Rough figures, taken from calculations and perturbed at random

Calculations on a complex of a substitutional carbon impurity at the arsenic site and a substitutional carbon impurity at the arsenic site in cubic boron monoarsenide with approximate HSE yield a binding energy (C_As[1-] + C_As[1-] -> (C_As-C_As)[2-], energy released on pairing) of -0.42 eV.